ML estimates for possibly hypothetical materials:

Crystal; Space group; System; Method; Result
C16H14CoIn6S4; P-1; -; ML-hybrid DFT (HSE06); refractive index 2.1
Mg2Zn3Ga2; C2/m; -; ML-DFT (r2SCAN); interband ε2 (0.75 eV) 51
S2Ni2Si; R-3m; -; ML-r²SCAN+rVV10; absorption of a small sphere in water (700 to 1350 nm) 7.6 μm²/μm³
LiSrGaN2; P2_1/c; at 300 K; ML-DFT (r2SCAN); frequency below which heat is carried (50%) 62 cm-1